Surrogate-model predictions

Ti on Hf's site next to interstitial vanadium (V, which isn't a vacancy) in monoclinic HfO2 (P21/c) was studied in ML-HSE, where its pairing energy for neutral pair from neutral constituents (positive = bound) equals 1.2 eV. The Fe_C-V_Si pair in 4H-SiC was studied in surrogate HSE06 (remark: shallow levels aren't counted), where its ε(+2/+1) − E_V equals 0.11 eV.